* Ni4Nb4Ru (Fmmm): ML-r2SCAN meta-GGA interband ε2 (0.5 eV) 110
* SrCu2Al (No. 62): ML-r2SCAN meta-GGA interband ε2 (0.5 eV) 71
* Ca2TbZn6 (P-3m1): ML-r2SCAN meta-GGA interband ε2 (0.5 eV) 106
* InSn3Pd2Se8 (No. 139): ML-r2SCAN+rVV10 interband ε2 (0.5 eV) 24.7
* ZnRuO4 (No. 194): ML-r2SCAN+U interband ε2 (0.5 eV) 9.9
* Ti6GaGe (No. 156): ML-r2SCAN meta-GGA interband ε2 (0.5 eV) 69
* Nb2Pd9Sb (No. 123): ML-r2SCAN meta-GGA interband ε2 (0.5 eV) 48
* BaPtZn3 (No. 63): ML-r2SCAN meta-GGA interband ε2 (0.5 eV) 71
* Ni4CoPtSi2 (No. 115): ML-r2SCAN meta-GGA interband ε2 (0.5 eV) 52
* GdTl (P4/mmm): ML-r2SCAN meta-GGA interband ε2 (0.5 eV) 40.2
* Zr4SC3 (No. 194): ML-r2SCAN meta-GGA interband ε2 (0.5 eV) 42.6
* Ta4NiGa (No. 15): ML-r2SCAN meta-GGA interband ε2 (0.5 eV) 80